Machine-learning estimates, not calculations

Calculations on P63/mmc Ho(0001) on Pm-3n V3Ge(110) with ML-r2SCAN+rVV10 yield a separation work of 3.6 J/m^2.